A fitted model's guesses for real and hypothetical materials (not calculations):

We ran ML-DFT-r2SCAN on CsK2Dy(PO4)2 (P-3m1) and found that its electron effective mass m* is 0.5 m_e. We ran ML-DFT-r2SCAN on SrTi$_2$O$_5$ (Pmmn) and found that its electron effective mass m* is 1.5 m_e. We ran ML-DFT-r2SCAN on Sc$_2$SbS$_5$Br (Pnma) and found that its electron effective mass m* is 1.1 m_e. When MgGeBr$_4$ (R-3m) is calculated with ML-r2SCAN+rVV10, the electron effective mass m* is 0.5 m_e. We ran ML-DFT-r2SCAN on Sr2SnF8 (Cm) and found that its electron effective mass m* is 0.8 m_e. We ran ML-DFT-r2SCAN on RbK2ScV2O8 (P-3m1) and found that its electron effective mass m* is 1.6 m_e. We ran ML-r2SCAN+U on Cu$_2$Mn$_2$O$_7$ (Iba2) and found that its electron effective mass m* is 3 m_e. When SrLaAlTiO$_6$ (F-43m) is calculated with ML-DFT-r2SCAN, the electron effective mass m* is 1.8 m_e. When NaAgSnS$_3$ (Cc) is calculated with ML-DFT-r2SCAN, the electron effective mass m* is 0.3 m_e. When Rb$_2$AuI$_5$ (I4mm) is calculated with ML-r2SCAN+rVV10, the electron effective mass m* is 0.4 m_e. When Te$_{17}$S$_{12}$ (P1) is calculated with ML-r2SCAN+rVV10, the electron effective mass m* is 1.8 m_e. When K$_2$YAsSe$_4$ (P2/m) is calculated with ML-DFT-r2SCAN, the electron effective mass m* is 0.3 m_e. When NpMnAs$_4$RhO$_{12}$ (P2$_1$3) is calculated with ML-DFT-r2SCAN, the electron effective mass m* is 29 m_e. We ran ML-DFT-r2SCAN on CaLa$_2$MgAg$_2$As$_4$ (P1) and found that its electron effective mass m* is 0.6 m_e. When Cs$_2$MgCdP$_2$ (P-4m2) is calculated with ML-r2SCAN+rVV10, the electron effective mass m* is 0.24 m_e. When NbTlSn$_{12}$Bi$_4$Se$_{21}$ (Pna2$_1$) is calculated with ML-r2SCAN+rVV10, the electron effective mass m* is 0.7 m_e. When AgPbCl$_3$ (Pm-3m) is calculated with ML-r2SCAN+rVV10, the electron effective mass m* is 0.5 m_e. When Li6MgAgGeAsSe7 (P-1) is calculated with ML-DFT-r2SCAN, the electron effective mass m* is 0.6 m_e. We ran ML-r2SCAN+U+rVV10 on Cs2PbMnCl6 (R-3) and found that its electron effective mass m* is 0.8 m_e. We ran ML-r2SCAN+rVV10 on C$_{12}$H$_{12}$CdN$_{12}$ (P-1) and found that its electron effective mass m* is 10 m_e. We ran ML-r2SCAN+U on TlInMoO$_6$ (F-43c) and found that its electron effective mass m* is 0.5 m_e. When Na2B12As5P3 (Cmmm) is calculated with ML-DFT-r2SCAN, the electron effective mass m* is 0.5 m_e. When MgCuTiO(PO$_4$)$_2$ (P1) is calculated with ML-r2SCAN+U, the electron effective mass m* is 15 m_e. When Tl2BaBe2F8 (R-3m) is calculated with ML-r2SCAN+rVV10, the electron effective mass m* is 0.9 m_e.